# Properties predicted by machine learning for materials that may not exist (not first-principles results)

Compound; Symmetry; System; Theory; Remark; Result
RbLiSiPbSe4; Pmn21, no. 31; N dopant on a Se site, in the growth regime where the defect forms most readily; ML-r2SCAN with HSE06 band edges; further charges may be stable; defect formation energy E^f for a mid-gap Fermi level 2.10 eV
amorphous Te39Al37Si24 oxide; -; -; ML-r2SCAN+rVV10; a learned potential made the glass; formation energy relative to the pure elements -2.26 eV per atom